{"compound": "CsMg2In", "space_group": "P63/mmc", "method": "ML-r2SCAN+rVV10", "bulk modulus B [GPa]": 18.4}
{"compound": "amorphous Al/Ti-doped SiO2 (11 cation % Al and 7 cation % Ti)", "method": "ML-r2SCAN with HSE06's shift", "remark": "a learned potential made the glass; this method failed a lab check", "estimated E_Tauc [eV]": 4.85}
{"compound": "SrIr2Si2(10-10) slab", "space_group": "P-62m", "method": "ML-r2SCAN", "E_surf [J/m²]": 1.46}
{"compound": "Hf3SiO8", "space_group": "I-42m", "system": "niobium replacing hafnium (Nb_Hf)", "method": "ML-r2SCAN with HSE06 band edges", "remark": "further charges may be stable", "(0/-1) thermodynamic transition level above the valence band edge [eV]": 4.45}
{"compound": "Pd-doped Al at 850 K", "method": "ML-r2SCAN", "segregation free energy at grain boundaries (ΔF_seg) [eV]": -0.37}
{"compound": "a-ITO (In:Sn = 52:48)", "method": "ML-r2SCAN", "remark": "a learned potential made the glass", "static dielectric constant": 15.5}
{"compound": "Nd4Ni(TeO3)5Cl3", "space_group": "C2", "method": "ML-HSE06", "remark": "4f levels left out", "estimated band gap [eV]": 3.15}
{"compound": "ThCdI6", "space_group": "P-31c", "method": "ML-HSE06", "high-frequency dielectric constant ε_∞": 4.64}
{"compound": "Ca2CoZn4", "space_group": "P4/nmm", "method": "ML-r2SCAN", "bulk modulus B [GPa]": 53}
{"compound": "TiAl(101)/LiF(001) (rock salt structure)", "method": "ML-r2SCAN+rVV10 with HSE06 band edges", "electron Schottky barrier [eV]": 5.19}
{"compound": "β-AlIn0.5Ga0.5O3/β-(Al0.75In0.25)2O3, pseudomorphic on β-Al0.75In0.25GaO3(001)", "method": "an ML model of a dielectric-dependent hybrid with spin–orbit coupling", "remark": "this method failed a lab check", "valence band lineup (first layer measured from the second layer) [eV]": 0.29}
{"compound": "Sn2(PO4)Cl", "space_group": "P21", "method": "ML-r2SCAN", "m_h [m_e]": 1.28}
{"compound": "Bi12SiO20", "space_group": "I23", "system": "Pd on O's site, in the growth that favours it most", "method": "ML-r2SCAN with HSE06 band edges", "remark": "further charges may be stable", "ΔH_f (E_F = E_VBM + E_g/2) [eV]": 2.27}
{"compound": "V6Ga2C", "space_group": "I4/mmm", "system": "(103) surface", "method": "ML-RPBE", "N adsorption energy (RPBE) [eV]": -2.28}
{"compound": "amorphous Sc-doped GeO2 (20 cation % Sc)", "method": "ML-r2SCAN", "remark": "a learned potential made the glass", "estimated bandgap with tail states [eV]": 3.65}
{"compound": "ErSc6Si5Pt3Rh3", "space_group": "I4/m", "method": "ML-r2SCAN", "shear modulus [GPa]": 69}
{"compound": "GeAs2O7", "space_group": "P1", "method": "ML-r2SCAN", "high-frequency dielectric constant ε_∞": 3.22}
{"compound": "In(001) contact to monolayer α-In2Se3 (tetrahedral In down)", "method": "ML-r2SCAN+rVV10", "work of adhesion W_adh for rigid separation [J/m²]": 0.29}
{"compound": "Sr3Gd2TiSnP3", "space_group": "F-43m", "system": "(331) surface", "method": "ML-PBEsol", "E_surf [J/m²]": 0.75}
{"compound": "Pt2Si on 3C-SiC(110)", "method": "ML-r2SCAN", "specific interfacial energy [J/m²]": 1.66}
{"compound": "PtAl2 on AlAs(001)", "method": "ML-r2SCAN with HSE06 band edges", "remark": "this method failed a lab check", "electron Schottky barrier [eV]": 0.95}
{"compound": "CaZr(BO3)2", "space_group": "P-1", "method": "ML-r2SCAN, quasi-harmonic to first order", "r2SCAN-calculated average linear thermal expansivity at room temperature [×10⁻⁶ K⁻¹]": 6.4}
{"compound": "Hg2Ir2O7(100) slab", "space_group": "Fd-3m", "method": "ML-r2SCAN", "E_surf [J/m²]": 1.39}
{"compound": "crystalline Cd on a-HfO2, with 4.5 O/nm² at the interface", "method": "ML-r2SCAN", "remark": "a learned potential made the glass; this method failed a lab check", "effective metal work function [eV]": 4.99}